Surrogate-model predictions

With estimated r2SCAN+rVV10, we obtain for I4/mmm VNi3(112) on Pm-3m LaB6(111) an interface separation energy of 3.14 J m⁻².
Calculations on a film of Pt(110) on Mg3Sb2(0001) with estimated r2SCAN+rVV10 (remark: this method failed a lab check: work of separation) yield an interface separation energy of 3.33 J m⁻².
Calculations on a film of CoSn(0001) on cubic La(110) with estimated r2SCAN+rVV10 yield an interface separation energy of 3.21 J m⁻².
Calculations on P2/c ScTaO4(010) on R-3m SrZrN2(10-14) with estimated r2SCAN+rVV10 yield an interface separation energy of 1.22 J m⁻².
With estimated r2SCAN+rVV10, we obtain for a film of Ni3Sn4(100) on La2O2S(0001) (remark: this method failed a lab check: work of separation) an interface separation energy of 1.29 J m⁻².
With estimated r2SCAN+rVV10, we obtain for a film of PdTe2(0001) on SrPd2(111) an interface separation energy of 1.71 J m⁻².
With estimated r2SCAN+rVV10, we obtain for a film of In(101) on TaRu(101) an interface separation energy of 2.73 J m⁻².
With estimated r2SCAN+rVV10, we obtain for a film of V2AlC(10-10) on TiTe2(0001) an interface separation energy of 0.76 J m⁻².
With estimated r2SCAN+rVV10, we obtain for a film of Cr2AlC(0001) on TaTe2(20-1) an interface separation energy of 1.91 J m⁻².
With estimated r2SCAN+rVV10, we obtain for Os(0001) on Mo2N(001) (anti-anatase structure) (remark: this method has passed no lab check, and failed one on pairs that react) a work of interfacial separation per unit area of 4.24 J m⁻².
With estimated r2SCAN+rVV10, we obtain for Ag(001) bonded to bixbyite-structured In2O3(110) (remark: this method failed a lab check: a work of adhesion's change between two substrates) a work of interfacial separation per unit area of 1.27 J m⁻².
Calculations on a film of TaB2(10-11) on MgTe(10-10) with estimated r2SCAN+rVV10 (remark: this method failed a lab check: work of separation) yield an interface separation energy of 0.82 J m⁻².
Calculations on a film of VB2(10-12) on In(110) with estimated r2SCAN+rVV10 yield an interface separation energy of 2.49 J m⁻².
With estimated r2SCAN+rVV10, we obtain for a film of V3B2(201) on cubic GeTe(110) (remark: this method failed a lab check: work of separation) an interface separation energy of 2.42 J m⁻².
With estimated r2SCAN+rVV10, we obtain for a film of PtSi(100) on V2AlC(0001) an interface separation energy of 4.36 J m⁻².
Calculations on a film of Zr2Si(001) on TiO(20-1) with estimated r2SCAN+rVV10 yield an interface separation energy of 3.17 J m⁻².
Calculations on a film of Ti6Ge5(011) on Pr2O2Te(103) with estimated r2SCAN+rVV10 (remark: this method failed a lab check: work of separation) yield an interface separation energy of 1.42 J m⁻².
Calculations on P-31c Ti6O(0001) on Pm-3m YbHg(100) with estimated r2SCAN+rVV10 yield an interface separation energy of 2.91 J m⁻².
With estimated r2SCAN+rVV10, we obtain for a film of PdTe2(0001) on YPt3(100) an interface separation energy of 2.28 J m⁻².
Calculations on a film of BaNb7O9(001) on MgCu2(110) with estimated r2SCAN+rVV10 yield an interface separation energy of 1.49 J m⁻².
With estimated r2SCAN+rVV10, we obtain for Fd-3m LaPt2(100) on R-3m Ba3V2O8(01-15) (remark: this method failed a lab check: work of separation) an interface separation energy of 1.26 J m⁻².
With estimated r2SCAN+rVV10, we obtain for Pm-3m NbO(110) on Fm-3m SnF3(110) (remark: this method failed a lab check: work of separation) an interface separation energy of 2.23 J m⁻².
Calculations on a film of bcc W(100) on Hf(10-11) with estimated r2SCAN+rVV10 yield an interface separation energy of 5.65 J m⁻².
With estimated r2SCAN+rVV10, we obtain for a film of BaO(100) on tetragonal ZrO2(001) an interface separation energy of 0.47 J m⁻².